Estimated by a model fitted to DFT

Compound & Symmetry & System & Method & Remark & Result \\
\hline
monoclinic HfO2 & P21/c & interstitial F next to interstitial N & surrogate HSE & shallow levels aren't counted & transition level (2-/4-) above E$_v$ 3.9 eV \\
HfO$_4$Zr & #7 & Ge$_\text{Hf}$–Fe$_\text{Zr}$ pair, atomically ordered alloy & surrogate HSE & shallow levels aren't counted & transition level (2-/4-) above E$_v$ 4.48 eV \\
quartz (O$_2$Si) & #154 & N$_\text{O}$–Ca$_\text{Si}$ pair & surrogate HSE & - & pairing energy (energy released on pairing) for Ca$_\text{Si}^{2-}$ + N$_\text{O}^{-}$ -> (Ca$_\text{Si}$-N$_\text{O}$)$^{3-}$ -1.99 eV \\
2H-MoS$_2$ & - & Sr$_\text{Mo}$–Cl$_\text{S}$ pair & ML-predicted HSE & - & pairing energy (energy released on pairing) for Cl$_\text{S}^{+}$ + Sr$_\text{Mo}^{2-}$ -> (Cl$_\text{S}$-Sr$_\text{Mo}$)$^{-}$ 1.49 eV \\
InP & - & Ga$_\text{P}$–C$_\text{P}$ pair & ML-predicted HSE & - & pairing energy (energy released on pairing) for C$_\text{P}^{-}$ + Ga$_\text{P}^{4+}$ -> (C$_\text{P}$-Ga$_\text{P}$)$^{3+}$ 1.45 eV \\
sinoite (N$_2$OSi$_2$) & - & Va$_\text{Si}$–Y$_\text{Si}$ pair & ML-estimated HSE & shallow levels aren't counted & transition level (3-/4-) above E$_v$ 4.61 eV \\
Ge & - & O$_\text{i}$–N$_\text{i}$ pair & ML-estimated HSE & shallow levels aren't counted & donor level (+/0) above E$_v$ 0.61 eV \\
bulk 2H-Se$_2$W & - & P$_\text{i}$ diffusion, -1 charge state & ML-estimated r²SCAN & - & migration barrier 1.27 eV \\
SeZn & - & selenium-vacancy-assisted migration of selenium-site carbon, +2 charge state & ML-predicted r²SCAN & - & migration barrier 1.65 eV \\
GaN & - & Te$_\text{N}$–B$_\text{Ga}$ pair & surrogate HSE & shallow levels aren't counted & double donor level (2+/+) above E$_v$ 0.35 eV \\
InGaZnO4 & P2/m & Li on Ga's site next to P on In's site, an ordered alloy & estimated HSE & - & pairing energy (energy released on pairing) for Fermi level at the valence band maximum 0.38 eV \\
zinc-blende SiGe & F-43m & Fe on Ge's site next to La on Si's site, an ordered alloy & ML-predicted HSE & shallow levels aren't counted & donor level (+/0) above E$_v$ 0.28 eV \\